Formula; Theory; Remark; Result
In0.1875Al0.0625Ga0.75As/Zn0.5Cd0.5S on InAs(001); ML-HSE06 + spin-orbit coupling; this method failed a lab check; Ev(In0.1875Al0.0625Ga0.75As) - Ev(Zn0.5Cd0.5S) 1.2 eV
CdSe0.1875S0.8125/AlSb0.5625As0.4375 heterojunction (substrate: Zn0.125Cd0.875Se(001)); ML-HSE06 + spin-orbit coupling; this method failed a lab check; Ev(CdS0.8125Se0.1875) - Ev(AlAs0.4375Sb0.5625) -1.3 eV
GaP/Al0.9375In0.0625P heterojunction (substrate: GaAs(001)); ML-HSE06 + spin-orbit coupling; this method failed a lab check; Ev(GaP) - Ev(In0.0625Al0.9375P) 0.6 eV
Cd0.9375Zn0.0625Se/In0.1875Al0.8125As0.4375Sb0.5625 heterojunction (substrate: InP(001)); ML-HSE06 + spin-orbit coupling; this method failed a lab check; Ev(Zn0.0625Cd0.9375Se) - Ev(In0.1875Al0.8125As0.4375Sb0.5625) -1.0 eV
ZnSe/Ge0.21875Si0.78125 heterojunction (substrate: GaAs(001)); ML-HSE06 + spin-orbit coupling; this method failed a lab check; Ev(ZnSe) - Ev(Si0.78125Ge0.21875) -0.9 eV
Al0.6875In0.3125N/Ga0.375Al0.625N heterojunction (substrate: In0.0625Al0.9375N(0001)); ML-HSE06 + spin-orbit coupling; this method failed a lab check; Ev(In0.3125Al0.6875N) - Ev(Al0.625Ga0.375N) 0.5 eV
MgS0.1875Se0.8125/AlSb on InAs(001); ML-HSE06 + spin-orbit coupling; this method failed a lab check; Ev(MgS0.1875Se0.8125) - Ev(AlSb) -2.1 eV
Hg0.5Zn0.3125Mg0.1875Se/GaAs heterojunction (substrate: InP(110)); ML-HSE06 + spin-orbit coupling; this method failed a lab check; Ev(Hg0.5Zn0.3125Mg0.1875Se) - Ev(GaAs) -0.7 eV
AlSb0.9375As0.0625/Ga0.9375Al0.0625Sb heterojunction (substrate: In0.25Al0.75Sb(001)); ML-HSE06 + spin-orbit coupling; this method failed a lab check; Ev(AlAs0.0625Sb0.9375) - Ev(Al0.0625Ga0.9375Sb) -0.5 eV
Al0.375Ga0.625As0.1875Sb0.8125/InAs heterojunction (substrate: GaSb(001)); ML-HSE06 + spin-orbit coupling; this method failed a lab check; Ev(Al0.375Ga0.625As0.1875Sb0.8125) - Ev(InAs) 0.4 eV
Al0.5625Ga0.4375N/In0.125Ga0.875N on GaN(0001); ML-HSE06 + spin-orbit coupling; this method failed a lab check; Ev(Al0.5625Ga0.4375N) - Ev(In0.125Ga0.875N) -0.5 eV
Ga0.5625Al0.4375As/Zn0.875Mg0.125S0.1875Se0.8125 heterojunction (substrate: GaSb(001)); ML-HSE06 + spin-orbit coupling; this method failed a lab check; Ev(Al0.4375Ga0.5625As) - Ev(Zn0.875Mg0.125S0.1875Se0.8125) 0.8 eV
In0.0625Al0.125Ga0.8125As0.3125Sb0.6875/InSb0.125As0.875 heterojunction (substrate: InAs(001)); ML-HSE06 + spin-orbit coupling; this method failed a lab check; Ev(In0.0625Al0.125Ga0.8125As0.3125Sb0.6875) - Ev(InAs0.875Sb0.125) 0.3 eV
In0.25Al0.75As0.875P0.125/Sn0.03125Si0.96875 heterojunction (substrate: GaAs(110)); ML-HSE06 + spin-orbit coupling; this method failed a lab check; Ev(In0.25Al0.75As0.875P0.125) - Ev(Si0.96875Sn0.03125) -0.3 eV
Mg0.9375Cd0.0625S/Ga0.6875In0.3125As heterojunction (substrate: GaAs0.875P0.125(001)); ML-HSE06 + spin-orbit coupling; this method failed a lab check; Ev(Cd0.0625Mg0.9375S) - Ev(In0.3125Ga0.6875As) -2.5 eV
In0.375Ga0.625As0.4375Sb0.5625/InAs heterojunction (substrate: GaAs(001)); ML-HSE06 + spin-orbit coupling; this method failed a lab check; Ev(In0.375Ga0.625As0.4375Sb0.5625) - Ev(InAs) 0.5 eV
Si0.6875Ge0.1875N0.125/Si heterojunction (substrate: Si0.78125Ge0.21875(001)); ML-HSE06 + spin-orbit coupling; this method failed a lab check; Ev(Si0.6875Ge0.1875N0.125) - Ev(Si) 0.1 eV
GaSb/Hg0.0625Mg0.9375S0.6875Te0.3125 heterojunction (substrate: InP(001)); ML-HSE06 + spin-orbit coupling; this method failed a lab check; Ev(GaSb) - Ev(Hg0.0625Mg0.9375S0.6875Te0.3125) 1.9 eV
Al0.8125In0.1875As/Al0.6875Ga0.3125As0.6875Sb0.3125 heterojunction (substrate: AlAs0.25Sb0.75(001)); ML-HSE06 + spin-orbit coupling; this method failed a lab check; Ev(In0.1875Al0.8125As) - Ev(Al0.6875Ga0.3125As0.6875Sb0.3125) -0.3 eV
In0.4375Ga0.5625As0.1875P0.8125/In0.75Al0.25As0.375P0.625 heterojunction (substrate: In0.75Al0.25As(001)); ML-HSE06 + spin-orbit coupling; this method failed a lab check; Ev(In0.4375Ga0.5625As0.1875P0.8125) - Ev(In0.75Al0.25As0.375P0.625) 0.2 eV
Ga0.625In0.375As/In0.125Al0.75Ga0.125As0.625P0.375 heterojunction (substrate: In0.125Al0.875As(110)); ML-HSE06 + spin-orbit coupling; this method failed a lab check; Ev(In0.375Ga0.625As) - Ev(In0.125Al0.75Ga0.125As0.625P0.375) 0.6 eV
InP0.9375As0.0625/Al0.5Ga0.5As0.25Sb0.75 heterojunction (substrate: InP(001)); ML-HSE06 + spin-orbit coupling; this method failed a lab check; Ev(InAs0.0625P0.9375) - Ev(Al0.5Ga0.5As0.25Sb0.75) -0.8 eV
In0.1875Ga0.8125As0.625Sb0.375/Al0.3125In0.6875P heterojunction (substrate: AlAs0.4375Sb0.5625(001)); ML-HSE06 + spin-orbit coupling; this method failed a lab check; Ev(In0.1875Ga0.8125As0.625Sb0.375) - Ev(In0.6875Al0.3125P) 0.8 eV
CdS0.9375Se0.0625/In0.3125Ga0.6875As on GaAs(110); ML-HSE06 + spin-orbit coupling; this method failed a lab check; Ev(CdS0.9375Se0.0625) - Ev(In0.3125Ga0.6875As) -1.4 eV